Values estimated by a neural network for real and hypothetical materials (not calculations):

| crystal | symmetry | theory | εs |
|---|---|---|---|
| EuCuSF | P4/nmm, #129 | ML-r2SCAN and HSE06 | 13 |
| Ca7H12Cl2 | P-6, #174 | ML-r²SCAN | 10 |
| Rb2Ge4O9 | P63/m, #176 | ML-r²SCAN | 8 |
| Ba5SnTe6 | C2/m, #12 | ML-r2SCAN and r2SCAN+rVV10 | 25 |
| C6H12MnO14Y2 | P-1, #2 | ML-r2SCAN+U+rVV10 and HSE06 | 5.7 |
| ordered Cs0.6Na0.4Be2Cl5 | C2, #5 | ML-r2SCAN and r2SCAN+rVV10 | 4.8 |
| In2AlSb3 | I-4m2, #119 | ML-r2SCAN and r2SCAN+rVV10 | 15 |
| Rb6Mo2O9 | Fm-3m | ML-r2SCAN+U and HSE06 | 6.5 |
| Ca4Hf3ZrO12 | P-1 | ML-r²SCAN | 31 |
| aramayoite (Ag3BiSb2S6) | - | ML-r²SCAN | 31 |
| ordered CuGa0.5Al0.5Se2 | I-4, #82 | ML-r²SCAN | 10 |
| Ba7CaSn12O32 | Cm | ML-r2SCAN and HSE06 | 10 |